## LaPtZnGe$_2$ (space group I$\bar{4}$m2, No. 119)
ML-r2SCAN results
imaginary part of the dielectric constant due to interband transitions at 2 eV: 18.4

## Y$_5$V$_9$Fe$_6$Co (space group P3m1, No. 156)
ML-r2SCAN results
imaginary part of the dielectric constant due to interband transitions at 2 eV: 24.2

## Sr$_6$RhGa$_2$ (space group P$\bar{6}$2m, No. 189)
ML-r2SCAN results
imaginary part of the dielectric constant due to interband transitions at 2 eV: 11.2

## CaPdMoAs$_2$ (space group I$\bar{4}$m2, No. 119)
ML-r2SCAN results
imaginary part of the dielectric constant due to interband transitions at 2 eV: 14.2